Pd2Zn2Ba7 [C2/m] was studied in ML-r2SCAN, where its density of states at the Fermi level equals 0.73 per eV per atom.
Within ML-r2SCAN+rVV10, PdY [P6₃/mmc] is found to have a density of states at the Fermi level of 0.612 per eV per atom.